# Approximate values from a learned model for known or invented materials (not simulated directly)

- monolayer GaTe on Os(10-10): ML-r2SCAN+rVV10 with HSE06 band edges (remark: this method failed a lab check) electron barrier 0.85 eV
- SnSe₂ monolayer/Cd(101̄0) interface: ML-r2SCAN+rVV10 with HSE06 band edges (remark: this method failed a lab check) electron barrier 0.03 eV
- MoSSe monolayer (S side down)/PdBi₂ interface: ML-r2SCAN+rVV10 with HSE06 band edges (remark: this method failed a lab check) electron barrier 0.19 eV
- SnS monolayer/Ir(100) interface: ML-r2SCAN+rVV10 with HSE06 band edges (remark: this method failed a lab check) electron barrier 0.80 eV